Estimated by a model fitted to DFT

Ni3B (001) (Pnma) grown on FePd (001) (P4/mmm); estimated r2SCAN+rVV10; work per unit area to separate the interface into two free surfaces 5.04 J/m2
Pm-3m Sc3InN(100) on Immm K2PtS2(001); estimated r2SCAN+rVV10 (remark: this method failed a lab check: work of separation); work per unit area to separate the interface into two free surfaces 0.34 J/m2